A fitted model's guesses for materials that may not exist (not calculations)

When monoclinic Cs4Yb3AsP8Se28 (Cc, No. 9) is calculated with ML-r²SCAN+rVV10, the E_f is -0.66 eV/atom.

We ran ML-hybrid DFT (HSE06) on monoclinic TlGa7Al24N32 (Cm, No. 8) and found that its estimated electronic band gap is 4.39 eV.

When the (01-11) surface plane of trigonal Na9HfZn15In12Rh4 (P3m1, No. 156) is calculated with ML-r²SCAN+rVV10, the γ_surf is 0.79 J m-2.

We ran ML-DFT (r2SCAN) on tetragonal Mg2Rh4CuY3 (P-4m2, No. 115) and found that its G-modulus is 32.9 GPa.

When the (10-11) surface of Ca6AlN5 (P63/mcm) (from the bulk band edges) is calculated with ML-DFT (r2SCAN), the ionization energy is 2.75 eV.

We ran ML-r²SCAN+rVV10 on Pb(001) deposited on TiN(110) (remark: this method failed a lab check) and found that its ideal work of separation (W_sep) is 1.54 J m-2.

When C15H17FN2O2 (P-1) is calculated with ML-PBEsol+U, the static k value is 4.02.

We ran ML-RPBE on the (001) surface of SmSi8As3 (P21/m) and found that its RPBE adsorption energy of OH is -0.70 eV.

We ran ML-r²SCAN+rVV10 on K9Y2Sc3Ga4S18 (C2/m) (remark: without LO-TO splitting) and found that its highest Γ-point phonon frequency is 402 cm^-1.

We ran ML-r²SCAN+D3 on Se0.73Ga0.27 glass (remark: a learned potential made the glass) and found that its energy of formation is -0.33 eV/atom.

We ran ML-DFT (r2SCAN) on tetragonal NaSr7CuBiC2O15 (I-42m, No. 121) and found that its E_f is -2.31 eV/atom.

When amorphous As27Sb10Se63 is calculated with ML-r²SCAN+D3 (remark: a learned potential made the glass), the energy of formation is -0.05 eV/atom.